Hf8Al2Ga3Sn3Pd4 (Pm) / ML-hybrid DFT (HSE06) / predicted E_g 0.0 eV
rhombohedral La7ScO12 (R-3) / ML-hybrid DFT (HSE06) / predicted E_g 5.2 eV
Pb2SeS (R-3m) / ML-DD-RSH-CAM with spin-orbit coupling / predicted E_g 0.4 eV
Hg2FeS2Br2 (C2) / ML-hybrid DFT (HSE06) / predicted E_g 2.4 eV
trigonal Eu2In8GeSb2Au8 (P-3m1) / ML-hybrid DFT (HSE06) / predicted E_g 0.0 eV
rhombohedral GaTi2Te4 (R-3m) / ML-hybrid DFT (HSE06) / predicted E_g 0.0 eV
tetragonal KNaTiF6 (P4/nmm) / ML-hybrid DFT (HSE06) / predicted E_g 7.0 eV
orthorhombic Y2ScBO6 (Pnma) / ML-hybrid DFT (HSE06) / predicted E_g 6.3 eV
monoclinic ordered Sr0.375Ca0.625S (P21/c) / ML-hybrid DFT (HSE06) / predicted E_g 3.5 eV
rhombohedral K3AuO2 (R-3c) / ML-DD-r2SCANH with spin-orbit coupling / predicted E_g 4.7 eV
triclinic RbNaSc2Zn2F12 (P1) / ML-hybrid DFT (HSE06) / predicted E_g 7.6 eV
orthorhombic IrInSi (Pmn21) / ML-hybrid DFT (HSE06) / predicted E_g 0.0 eV
orthorhombic Na3PN2S2 (Pmn21) / ML-DD-r2SCANH with spin-orbit coupling / predicted E_g 4.8 eV
SrAs2O6 (P-31m) / ML-hybrid DFT (HSE06) / predicted E_g 5.7 eV
monoclinic Ba2RhF8 (Cm) / ML-hybrid DFT (HSE06) / predicted E_g 2.2 eV
C15H15MnN4O5 (P-1) / ML-GW (G0W0 from r2SCAN) / predicted E_g 3.6 eV
orthorhombic SrLaInO4 (Pca21) / ML-hybrid DFT (HSE06) / predicted E_g 4.3 eV
BaAg4SbTe16Au7 (C2/m) / ML-hybrid DFT (HSE06) / predicted E_g 0.0 eV
cubic K2AgRhF6 (Fm-3m) / ML-hybrid DFT (HSE06) / predicted E_g 3.7 eV
tetragonal SrCuO2 (P42/mmc) / ML-hybrid DFT (HSE06) / predicted E_g 2.5 eV
rhombohedral NaCaTlGe2Te4 (R3m) / ML-hybrid DFT (HSE06) / predicted E_g 1.1 eV
orthorhombic V2Mo2PdO13 (P212121) / ML-hybrid DFT (HSE06) / predicted E_g 2.4 eV
orthorhombic Rb4Pd3Pt3S8 (Fmmm) / ML-hybrid DFT (HSE06) / predicted E_g 2.1 eV
monoclinic C18H15ClO4 (P21) / ML-hybrid DFT (HSE06) / predicted E_g 3.8 eV